Estimates, from a fitted model

For each compound: ML-estimated band gap [electronvolts]; ML-estimated formation enthalpy [eV/atom]
Ca6La2Si3SnO17 5.43, -3.34
Cs0.7Na0.3CeCdSe3 (Cmcm) 2.30, -1.59
Nd2Te3O12 3.42, -2.02
Ti0.4V7.6ZnFe3O16 1.18, -2.33
PbSiS3 2.63, -0.73
RbTb9Zn4Se18 1.93, -1.76
CsBaGdSe3 (cesium barium gadolinium selenide) 3.08, -2.08
BaSb4S7 1.69, -0.65
SrHo2Te4 (strontium holmium telluride) (Pnma) 1.49, -1.69
BaY2Se4 (barium yttrium selenide) (Pnma) 2.31, -2.25
Sn0.94Ge0.06Te 0.24, -0.30
Sm0.99Sc0.01ZnAsO 1.89, -1.98
AlSCl 4.82, -1.59
Ag0.98Na0.02NbAs2O8 2.79, -1.67
TiSeO 0.51, -2.18
CeBa3S4 1.76, -2.37
C5S5O 2.45, 0.14
Cs2NaBiI6 (cesium sodium bismuth iodide) 1.85, -1.14
Na-Au-Cu-Bi compound Na2Au0.75Cu0.25Bi (Cmcm) 0.55, -0.34
Sc0.27In0.73N (scandium indium nitride) 1.95, -0.60
Mg0.1Ni0.9O 3.86, -1.42
K4Tl9Pr4S12 2.14, -1.28
Sb2Te2.28Se0.72 0.33, -0.16
InLa2SbO7 (Fd-3m) 4.09, -2.82